Calculated results with some random noise added

formula	system	method	defect-pair binding energy for Mg_Hf(-2) + Li_i(+1) → Mg_Hf–Li_i(-1) [eV]
monoclinic HfO2	nearest-neighbor pair of a Li_i interstitial and substitutional Mg on the Hf sublattice	approximate HSE06	1.33